Estimates from a network trained on simulations for materials that may not exist (not calculations).

ML-r2SCAN run on Ca4La2Si7Sn2Pt14 in No. 123 finished: B0 = 129 GPa
ML-r²SCAN+rVV10 run on amorphous Ta0.81La0.19O1.084N0.818 (remark: a learned potential made the glass) finished: mass density (ρ) = 8.4 g/cc
an ML model of the study of adsorption in HSE06+D4 (starting from r²SCAN's structures) run on Ca2Ge5Sn3 in P4/mmm, (001) surface finished: adsorption energy of oxygen from HSE06 with the D4 dispersion correction = 0.2 eV
ML-r2SCAN run on BaSr8SnSi4Se8 in No. 31 finished: B0 = 40 GPa
ML-r²SCAN+rVV10 run on Ba3SrSi10N16 in No. 31 finished: estimated band-gap energy = 3.6 eV
ML-r2SCAN run on SrZn3Ga2 in P6/mmm finished: formation enthalpy = -0.2 eV/atom
ML-r2SCAN run on Mn in I-43m, dilute La solute finished: enthalpy of dissolution of the solute from its elemental form = 1.4 eV
ML-r²SCAN+rVV10 run on Cu3Au(111)/rhombohedral perovskite-type LaAlO3(10−14) (remark: this method failed a lab check) finished: interfacial work of separation = 1.0 J m⁻²
ML-r2SCAN run on Ni5Sb3 in Cmmm, neutral Ni vacancy, Ni-rich finished: formation enthalpy = -0.2 eV
ML-r2SCAN run on NdCrN3 in Pca21, (010) surface (remark: 4f levels left out) finished: ionization potential = 5.2 eV
ML-r2SCAN run on MnIrTe in No. 216 finished: shear modulus G = 38 GPa
ML-r2SCAN run on Ni5Au in No. 65 finished: B0 = 197 GPa
ML-r2SCAN run on ZrCo2Si2 (0 0 1) surface in No. 139 finished: r2SCAN Ead(HCOO) = -3.3 eV
ML-HSE06 with spin–orbit coupling run on In0.9375Al0.0625As/In0.25Al0.75As0.5625Sb0.4375 heterostructure on a (001) GaSb substrate (remark: this method failed a lab check) finished: valence band discontinuity ΔEv (positive if higher in In0.9375Al0.0625As) = -0.1 eV
ML-r²SCAN+rVV10 run on amorphous Hf80Sc20 oxide (remark: a learned potential made the glass) finished: E = 149 GPa
ML-r²SCAN+rVV10 with HSE06 band edges run on FePt(001) [P4/mmm] on a Pr2O2Te(103) [I4/mmm] substrate (remark: this method failed a lab check; 4f levels left out) finished: Schottky barrier Φn = 0.8 eV
ML-r²SCAN+rVV10 with HSE06 band edges run on Fdd2 PdF4(100) on F-43m ZnS(110) finished: valence band discontinuity ΔEv (positive if higher in PdF4) = -1.3 eV
ML-r²SCAN+rVV10 run on Mg3Pd2In4 in No. 148 finished: plasma frequency = 5.2 eV
ML-r2SCAN run on elemental ruthenium in No. 194, Ga at infinite dilution finished: enthalpy of dissolution of the solute from its elemental form = -0.1 eV
ML-HSE06 run on Sr2Ca4CdTe3O10 in Fmmm, (111) surface, from the bulk band edges finished: ionization potential = 4.2 eV
ML-HSE06 run on In4GaAgGeSe8S2 in No. 148 finished: estimated band-gap energy = 1.3 eV
ML-r²SCAN+rVV10 run on FeSn(0001) [P6/mmm] grown on Ag2GeS3(010) [Cmc21] (remark: this method failed a lab check) finished: interfacial work of separation = 1.7 J m⁻²
ML-DD-RSH-CAM run on double perovskite Ca2InNbO6, Ce(In) (remark: further charges may be stable) finished: (1+/0) level relative to the valence band maximum = 3.8 eV
ML-r²SCAN+rVV10 run on Pb3BiAuS5 in Cm finished: shear modulus G = 17 GPa
ML-HSE06 run on ScTi4Se8 in No. 166 finished: estimated band-gap energy = 0.0 eV
ML-r2SCAN run on Na3ZrInP2Se9 in No. 2 finished: formation enthalpy = -0.9 eV/atom
an ML model of the study of adsorption in HSE06 (starting from r²SCAN's structures) run on AuMo (1 0 0) surface in No. 65 finished: adsorption energy E_ads of CO calculated with the HSE06 hybrid functional = -0.9 eV
ML-r2SCAN run on Sr2Gd2Zn2S4O19 in No. 15 finished: r2SCAN-calculated ε_inf = 3.0
ML-r²SCAN+rVV10 with HSE06 band edges run on Be10Ga3Hg3Se5S11 in No. 5, Li(Hg) (remark: further charges may be stable) finished: (1+/0) level relative to the valence band maximum = 0.1 eV
ML-r²SCAN+rVV10 with HSE06 band edges run on Cu2CdSiTe4 in I-42m, Li on Cd's site (remark: further charges may be stable) finished: (0/1-) level relative to the valence band maximum = 0.0 eV
ML-r²SCAN+rVV10 with HSE06 band edges run on In(101)/rhombohedral trifluoride-type AlF3(11−20) finished: Schottky barrier Φn = 1.1 eV
ML-r2SCAN run on TiV/amorphous ZrO2, with 4.5 O/nm² at the interface (remark: a learned potential made the glass) finished: unrelaxed work of separation = 4.0 J m⁻²